Estimates for ideal, clean interfaces

ML-r2SCAN+rVV10 run on P63/mmc AuSn(0001) on P63mc MoN(11-20) finished: separation work = 2.24 J m⁻²
ML-r2SCAN+rVV10 run on Ta4AlC3 (0001) grown on WSi2 (001) finished: separation work = 4.52 J m⁻²